Task: estimate the ML-r²SCAN+rVV10 result for Ca5SnBr12 (C2/m).
Answer: distance to the next conduction band 0.23 eV